Surrogate-model predictions

When PdHg(110) on InGaZnO4(11-20) is calculated with ML-estimated r²SCAN+rVV10 (remark: this method failed a lab check: work of separation), the work of interfacial separation is 1.1 J m⁻².
We ran ML-estimated r²SCAN+rVV10 on Mo5Si3(110) on CuAl2(110) and found that its work of interfacial separation is 3.3 J m⁻².
When LaOF(101) on Ge2As2Te5(0001) is calculated with ML-estimated r²SCAN+rVV10, the work of interfacial separation is 0.4 J m⁻².
We ran ML-estimated r²SCAN+rVV10 on Fm-3m NiSi2(111) on Cmc21 Rb2Se3(110) (remark: this method failed a lab check: work of separation) and found that its work of interfacial separation is 0.6 J m⁻².
We ran ML-estimated r²SCAN+rVV10 on NbSe2(0001) on Y3Ge5(010) and found that its work of interfacial separation is 1.1 J m⁻².
We ran ML-estimated r²SCAN+rVV10 on YbPd(111) on NaInSe2(01-12) (remark: this method failed a lab check: work of separation) and found that its work of interfacial separation is 1.9 J m⁻².
We ran ML-estimated r²SCAN+rVV10 on BaSnF6(10-10) on c-BN(110) and found that its work of interfacial separation is 0.9 J m⁻².
We ran ML-estimated r²SCAN+rVV10 on cubic La(100) on Hf2Ge(101) and found that its work of interfacial separation is 2.3 J m⁻².
When Nb(111) on FePt(001) is calculated with ML-estimated r²SCAN+rVV10, the work of interfacial separation is 5 J m⁻².
When TiAl(101)/α-silicon nitride-type Si3N4(10−10) is calculated with ML-estimated r²SCAN+rVV10 (remark: this method failed its lab check), the work of separation (WoS) is 3 J m⁻².
We ran ML-estimated r²SCAN+rVV10 on TiSi2(010) (Fddd) on tetragonal PbTiO3(100) (remark: this method failed a lab check: work of separation) and found that its work of interfacial separation is 1.4 J m⁻².
We ran ML-estimated r²SCAN+rVV10 on PtAl(110) on WC(11-20) and found that its work of interfacial separation is 4 J m⁻².
We ran ML-estimated r²SCAN+rVV10 on Pm-3m LaZn(110) on R-3 La4Ti3O12(10-14) (remark: this method failed a lab check: work of separation) and found that its work of interfacial separation is 1.8 J m⁻².
When Fm-3m LiCl(100) on Pnma BiF3(010) is calculated with ML-estimated r²SCAN+rVV10, the work of interfacial separation is 0.5 J m⁻².
When Fm-3m TiN(100) on Fdd2 Ba3P4(010) is calculated with ML-estimated r²SCAN+rVV10 (remark: this method failed a lab check: work of separation), the work of interfacial separation is 0.7 J m⁻².
We ran ML-estimated r²SCAN+rVV10 on Pnma ZrGe(001) on F-43m GaAs(111)B (remark: this method failed a lab check: work of separation) and found that its work of interfacial separation is 1.7 J m⁻².
We ran ML-estimated r²SCAN+rVV10 on Zr3Al3C5(0001) on Ti3AlN(100) and found that its work of interfacial separation is 2.8 J m⁻².
We ran ML-estimated r²SCAN+rVV10 on Os(0001) on YSi(111) (CrB structure) (remark: this method has passed no lab check, and failed one on pairs that react) and found that its work of separation (WoS) is 3.7 J m⁻².
When Tl(0001) on MoB(110) (α-MoB structure) is calculated with ML-estimated r²SCAN+rVV10 (remark: this method has passed no lab check, and failed one on pairs that react), the work of separation (WoS) is 1.6 J m⁻².
We ran ML-estimated r²SCAN+rVV10 on P-3m1 CaZn2As2(10-11) on P-3m1 SrMg2Sb2(0001) and found that its work of interfacial separation is 0.8 J m⁻².
When Ba4Sb2O(101) on CaO(100) is calculated with ML-estimated r²SCAN+rVV10, the work of interfacial separation is 0.5 J m⁻².
When La(001)/NaTaO3(120) is calculated with ML-estimated r²SCAN+rVV10 (remark: this method failed a lab check: a work of adhesion's change between two substrates), the work of separation (WoS) is 1.5 J m⁻².
We ran ML-estimated r²SCAN+rVV10 on YSi(111) on Co2FeGa(111) and found that its work of interfacial separation is 3.6 J m⁻².
We ran ML-estimated r²SCAN+rVV10 on CoAl(110)/Nb2C(01−11) (remark: this method has passed no lab check, and failed one on pairs that react) and found that its work of separation (WoS) is 3.6 J m⁻².